rhombohedral BaTiO3(11-20) covered by Dy2O3(110)
functional: ML-r2SCAN+rVV10 with HSE06 band edges
remark: 4f levels left out
valence band offset Ev(Dy2O3) − Ev(BaTiO3): 0.08 eV

Pmmm KAuO2(010) on Pnma SrCaGe(001)
functional: ML-r2SCAN+rVV10 with HSE06 band edges
valence band offset Ev(KAuO2) − Ev(SrCaGe): -2.57 eV

SrBi2O4(100) covered by KDyS2(10-14)
functional: ML-r2SCAN+rVV10 with HSE06 band edges
remark: 4f levels left out
valence band offset Ev(KDyS2) − Ev(SrBi2O4): 0.82 eV

ZnAl2C2(10-11) (P-3m1) covered by AlGaN2(010) [wurtzite (10-10)]
functional: ML-r2SCAN+rVV10 with HSE06 band edges
valence band offset Ev(AlGaN2) − Ev(ZnAl2C2): -2.04 eV